# Surrogate-model predictions for materials that may not exist

ML-DFT (r2SCAN) predicts that SnHfO4 (111) (Pnc2) has a surface energy of 1.59 J m-2.
ML-r2SCAN+rVV10 with HSE06 band edges gives an AuSn4(010)/TlInS2(0001) Schottky contact (remark: this method failed a lab check) an Ec − EF at the interface of 0.23 eV.
ML-hybrid DFT (HSE06) gives the (011) surface of KNa2GaO3 (Pnma) (from the bulk band edges) an ionisation energy of 4.39 eV.
ML-r2SCAN+rVV10 gives the (01-12) surface of GaPTe (R-3m) a surface energy of 0.39 J m-2.
ML-DFT (r2SCAN) gives AlTi2C (R-3m) an electrical resistivity at 300 K of 14.2 micro-ohm cm.
ML-DFT (r2SCAN) predicts that Pb3(AsO4)2 (R-3m) has an average LTC at 300 K excluding isotope scattering, from r2SCAN Boltzmann transport calculations of 0.86 W m-1 K-1.
ML-DFT (r2SCAN) predicts that a-HfO2 covered by Nb3Pt, with 7 interfacial O atoms per nm² (remark: a learned potential made the glass) has a work of separation with slabs frozen at the interface geometry of 3.15 J m-2.
ML-DFT (r2SCAN) gives the a-SiO2/a-HfO2 heterostructure with a ternary oxide interlayer of 75 cation% U and 25 cation% Lu (remark: a learned potential made the glass; this method failed a lab check; the HfO2 is largely crystalline) a threshold voltage shift of -0.140 V.